Machine-learning estimates, not calculations

ZrPtGe(001)/La₂O₂S(0001) / estimated r²SCAN+rVV10 (remark: this method failed a lab check: work of separation) / work of separation: 1.8 J/m²